| Crystal | Symmetry | System | Method | Remark | Result |
|---|---|---|---|---|---|
| Y5Sc2S8 | #71 | - | ML-HSE06 | - | predicted energy band gap 0.00 eV |
| Cs2CdTiO4 | Pca21 | - | ML-r2SCAN+U | - | effective mass of holes 7.6 m_e |
| monoclinic ZrSe3 (001) grown on monoclinic Ta2O5 (111) | - | - | ML-r2SCAN+rVV10 | this method failed a lab check | ideal work of separation (W_sep) 0.37 J/m2 |
| P-4m2 InGaP2(100) [zincblende (110)] on P63/mmc InGaO3(0001) | - | - | ML-r2SCAN+rVV10 | this method failed a lab check | ideal work of separation (W_sep) 1.00 J/m2 |
| CoNi2H3 | #225 | - | ML-r²SCAN | - | shear modulus 78 GPa |
| V2Br5Cl | #1 | - | ML-r2SCAN+U+rVV10 | - | formation energy from the elements -1.11 eV per atom |
| TiCr2 in contact with diamond (111) | - | - | ML-r2SCAN with HSE06 band edges | this method failed a lab check | electron Schottky barrier 3.99 eV |
| a-La2O3-SiO2-TiO2 (molar ratio 34.2:37.6:28.2) | - | - | ML-r2SCAN+rVV10 | a learned potential made the glass | energy of formation -3.52 eV per atom |
| ScMoO4F | C2/m | Mo on Sc's site | ML-r2SCAN with HSE06 band edges | further charges may be stable | charge-state transition level (+/0) referenced to the VBM 3.46 eV |
| Bi25PO40 | C2 | O vacancy, in the growth that favours it most | ML-r2SCAN with HSE06 band edges | further charges may be stable | defect formation energy E^f for a mid-gap Fermi level -0.02 eV |
| Ca4TiCr2Si9 | P21/m | (10-1) surface | ML-r²SCAN | - | WF 3.39 eV |
| CsVSBr4 | #5 | - | ML-r2SCAN+rVV10 | - | effective mass of electrons 3.9 m_e |
| NbSn2GeRhO10 | #109 | - | ML-r²SCAN | - | shear modulus 101 GPa |
| TlCdAlTe3 | #9 | (010) slab | ML-r²SCAN | - | valence band maximum below the vacuum level 5.33 eV |
| orthorhombic Sc2S3 (001) on top of cubic Rb2PbCl6 (111) | - | - | ML-r2SCAN+rVV10 with HSE06 band edges | - | valence-band edge of Sc2S3 above that of Rb2PbCl6 1.88 eV |
| cubic LaS (100) grown on orthorhombic CaCl2 (010) | - | - | ML-r2SCAN+rVV10 | this method failed a lab check | ideal work of separation (W_sep) 0.45 J/m2 |